{"formula": "In0.25Al0.1875Ga0.5625As/ZnS0.5Se0.5 on AlAs0.875Sb0.125(110)", "xc": "ML-HSE06+SOC", "remark": "this method failed a lab check", "barrier height for holes going from In₀.₂₅Al₀.₁₈₇₅Ga₀.₅₆₂₅As to ZnS₀.₅Se₀.₅ [eV]": 1.02}
{"formula": "InP/MgSSe (75% Se) heterostructure on a (001) InP substrate", "xc": "ML-HSE06+SOC", "remark": "this method failed a lab check", "barrier height for holes going from InP to MgS₀.₂₅Se₀.₇₅ [eV]": 1.40}